compound  theory  remark  band offset VBM(In0.125Ga0.875P) − VBM(Al0.5Ga0.5As) [eV]
InGaP (12.5% In)/AlGaAs (50% Al), pseudomorphic on GaAs(110)  ML-HSE06+SOC  this method failed a lab check  -0.08